{"formula": "glassy SiMgYTiON (15.9 at.% Si, 14.7 at.% Mg, 9.7 at.% Y, 1.7 at.% Ti, 45.3 at.% O and 12.8 at.% N)", "xc": "an ML model of a learned potential", "density (d) [g/cm3]": 3.51}